{"compound": "Hf14BeIn7Ga7B2", "space_group": "P-1", "system": "(1-10) slab", "method": "ML-r²SCAN", "surface energy [J/m²]": 1.56}
{"compound": "In6Cu2Se5S5", "space_group": "P1", "system": "(-211) surface", "method": "ML-r²SCAN", "surface energy [J/m²]": 0.46}
{"compound": "BaReS3", "space_group": "C2/m", "system": "(001) surface", "method": "ML-r²SCAN", "surface energy [J/m²]": 0.34}
{"compound": "Ba2TaO2C", "space_group": "Amm2", "system": "(010) slab", "method": "ML-GGA-PBEsol", "surface energy [J/m²]": 0.48}